1. aluminum containing dissolved calcium at 450 kelvin: ML-r2SCAN Gibbs free energy of grain boundary segregation -1.12 eV
2. rhodium containing dissolved boron at 400 kelvin: ML-r2SCAN Gibbs free energy of grain boundary segregation -1.22 eV
3. silver containing dissolved lanthanum at 550 kelvin: ML-r2SCAN Gibbs free energy of grain boundary segregation -0.94 eV
4. aluminum containing dissolved boron at 550 kelvin: ML-r2SCAN Gibbs free energy of grain boundary segregation -0.82 eV
5. silver containing dissolved magnesium at 600 kelvin: ML-r2SCAN Gibbs free energy of grain boundary segregation -0.14 eV
6. ruthenium containing dissolved lithium at 800 kelvin: ML-r2SCAN Gibbs free energy of grain boundary segregation -0.50 eV
7. copper containing dissolved selenium at 700 kelvin: ML-r2SCAN Gibbs free energy of grain boundary segregation -0.80 eV
8. molybdenum containing dissolved technetium at 800 kelvin: ML-r2SCAN Gibbs free energy of grain boundary segregation -0.34 eV